Machine-learning estimates, not calculations

With estimated r2SCAN+rVV10, we obtain for Pm-3m LuMg(100) on Fd-3m Y2Ti2O7(100) (remark: this method failed a lab check: work of separation) an ideal work of separation (W$_{sep}$) of 2.3 J/m2. With estimated r2SCAN+rVV10, we obtain for tetragonal YSi$_2$(001) on top of ZrW$_2$(100) an ideal work of separation (W$_{sep}$) of 4.6 J/m2. With estimated r2SCAN+rVV10, we obtain for I41/amd Mo2N(001) on P63/mmc InGaO3(11-20) (remark: this method failed a lab check: work of separation) an ideal work of separation (W$_{sep}$) of 2.3 J/m2. Calculations on Nb$_3$Si$_2$(111) on top of Pt$_3$Si(11-1) with estimated r2SCAN+rVV10 yield an ideal work of separation (W$_{sep}$) of 4.2 J/m2. Calculations on FeCo(110) on top of Nb$_3$Al$_2$C(110) with estimated r2SCAN+rVV10 yield an ideal work of separation (W$_{sep}$) of 3.8 J/m2. Calculations on GaP(111)B on top of YCuS$_2$(001) with estimated r2SCAN+rVV10 yield an ideal work of separation (W$_{sep}$) of 0.7 J/m2. Calculations on Nb$_5$Ge$_3$(211) on top of Ca$_2$PI(0001) with estimated r2SCAN+rVV10 (remark: this method failed a lab check: work of separation) yield an ideal work of separation (W$_{sep}$) of 0.7 J/m2. With estimated r2SCAN+rVV10, we obtain for Ta$_5$B$_6$(111) on top of PbS(100) (remark: this method failed a lab check: work of separation) an ideal work of separation (W$_{sep}$) of 2 J/m2. With estimated r2SCAN+rVV10, we obtain for Sc$_3$InN(111) on top of V$_2$O$_5$(001) (remark: this method failed a lab check: work of separation) an ideal work of separation (W$_{sep}$) of 3.9 J/m2. Calculations on Hf$_3$Al$_3$C$_5$(0001) on top of LaGa$_2$(0001) with estimated r2SCAN+rVV10 yield an ideal work of separation (W$_{sep}$) of 2.6 J/m2. Calculations on Si$_3$Ge(112) [diamond structure (110)] on top of Y$_3$TaO$_7$(100) with estimated r2SCAN+rVV10 yield an ideal work of separation (W$_{sep}$) of 1.5 J/m2. With estimated r2SCAN+rVV10, we obtain for K₂PtCl₄(001) on a BaSiF₆(101̄0) substrate an ideal work of separation (W$_{sep}$) of 0.5 J/m2. With estimated r2SCAN+rVV10, we obtain for PrB$_6$(111) on top of K$_2$Te(111) (remark: this method failed a lab check: work of separation) an ideal work of separation (W$_{sep}$) of 0.6 J/m2. With estimated r2SCAN+rVV10, we obtain for P63/mmc Ti(10-11) on R-3m MgCN2(11-20) (remark: this method failed a lab check: work of separation) an ideal work of separation (W$_{sep}$) of 2.3 J/m2. Calculations on Au(100) on top of PbF$_2$(111) with estimated r2SCAN+rVV10 (remark: this method failed a lab check: work of separation) yield an ideal work of separation (W$_{sep}$) of 0.5 J/m2. Calculations on TmAu(100) on top of CoGe(001) with estimated r2SCAN+rVV10 yield an ideal work of separation (W$_{sep}$) of 3.6 J/m2.